Predictions of a model fitted to DFT for materials that may not exist

## TiCrMn2 (space group P4/mmm)
ML-r²SCAN results
rms Fermi velocity: 4.6 ×10⁵ m/s

## NiRh3Zn2 (space group Cmmm)
ML-r²SCAN results
rms Fermi velocity: 4.5 ×10⁵ m/s

## Ca2CuAg4Si3 (space group P-4m2)
ML-r²SCAN results
rms Fermi velocity: 7.2 ×10⁵ m/s

## NaYSn (space group P-62m)
ML-r²SCAN results
rms Fermi velocity: 2.9 ×10⁵ m/s

## Sc4Pd4Y5 (space group I4/m)
ML-r²SCAN results
rms Fermi velocity: 1.9 ×10⁵ m/s

## RhTiIr2 (space group P4/mmm)
ML-r²SCAN results
rms Fermi velocity: 5.5 ×10⁵ m/s

## W5Ga2Si (space group I4/mcm)
ML-r²SCAN results
rms Fermi velocity: 4.2 ×10⁵ m/s

## La3MgPt2AuAl2 (space group Amm2)
ML-r²SCAN results
rms Fermi velocity: 3.8 ×10⁵ m/s

## Y2FeNiN (space group P4/mmm)
ML-r²SCAN results
rms Fermi velocity: 3.3 ×10⁵ m/s

## Sc3Pd5 (space group Cmmm)
ML-r²SCAN results
rms Fermi velocity: 4.6 ×10⁵ m/s

## Ca4SiAs (space group P4/mmm)
ML-r²SCAN results
rms Fermi velocity: 4.2 ×10⁵ m/s

## ScPd3Ru2Au6 (space group P1)
ML-r²SCAN results
rms Fermi velocity: 3.4 ×10⁵ m/s

## Sc4Co5Ni (space group P4/mmm)
ML-r²SCAN results
rms Fermi velocity: 3.6 ×10⁵ m/s

## Ca2PdAu4Ge3 (space group P-4m2)
ML-r²SCAN results
rms Fermi velocity: 6.4 ×10⁵ m/s

## VNiRhGa (space group P4mm)
ML-r²SCAN results
rms Fermi velocity: 3.6 ×10⁵ m/s

## YScNb2Ga4Ir2 (space group Fmmm)
ML-r²SCAN results
rms Fermi velocity: 3.6 ×10⁵ m/s